Surrogate-model predictions

A complex of substitutional Cd on the Si sublattice and Zr in place of one Si atom in α-quartz SiO2 was studied in ML-estimated HSE06 (remark: shallow levels aren't counted), where its transition level above valence band (-1/-2) equals 3.2 eV.